Properties predicted by machine learning for real and hypothetical materials (not first-principles results).

ML-DFT-r2SCAN predicts that the (111) face of Ni2Cu3Al3 [Pn-3m, no. 224] has a WF of 4.6 eV.
ML-DFT-r2SCAN predicts that the (010) surface of Cu2AgZn3 [Immm] has a WF of 4.6 eV.